# Estimates from a network trained on simulations for known or invented materials (not simulated directly)

## NbS3 (space group P-1), N on S's site
ML-DFT-HSE06 results
remark: further charges may be stable
(+/0) charge transition level above the VBM: 0.4 eV

## ZnO (space group F-43m), Al on Zn's site
ML-r²SCAN with HSE06 band edges results
remark: further charges may be stable
(+/0) charge transition level above the VBM: 2.4 eV

## rhombohedral Cu3K2RbP2 (space group R-3m), phosphorus on the rubidium site (P_Rb)
ML-DFT-HSE06 results
remark: further charges may be stable
(+/0) charge transition level above the VBM: 0.3 eV

## PoO2 (space group Fm-3m), Ta on Po's site
ML-r²SCAN with HSE06 band edges results
remark: further charges may be stable
(+/0) charge transition level above the VBM: 2.6 eV

## monoclinic Fe15TiP64 (space group C2), native phosphorus interstitial (P_i)
ML-DFT-HSE06 results
remark: further charges may be stable
(+/0) charge transition level above the VBM: 0.9 eV

## tetragonal ordered CdSn0.5Si0.5As2 (space group I-4), indium replacing cadmium (In_Cd)
ML-r²SCAN+rVV10 with HSE06 band edges results
remark: further charges may be stable
(+/0) charge transition level above the VBM: 0.9 eV

## orthorhombic Nb2Ba2O7 (space group Cmc21), chlorine replacing oxygen (Cl_O)
ML-r²SCAN with HSE06 band edges results
remark: further charges may be stable
(+/0) charge transition level above the VBM: 3.7 eV

## rhombohedral Ga4Ba3O9 (space group R-3m), oxygen vacancy (V_O)
ML-DFT-HSE06 results
remark: further charges may be stable
(+/0) charge transition level above the VBM: 2.9 eV